Estimated by a model fitted to DFT

Crystal & Space group & System & Theory & Result \\
\hline
zinc blende SiGe & F-43m, cubic & S(Ge)-O(i), an ordered alloy & ML-HSE & binding energy (positive if they attract) (S_Ge(+2) + O_i(0) → S_Ge–O_i(+2)) 0.38 eV \\
α-quartz silica & - & Be(Si)-Li(i) & surrogate HSE & binding energy (positive if they attract) (Be_Si(-1) + Li_i(+1) → Be_Si–Li_i(0)) 1.85 eV \\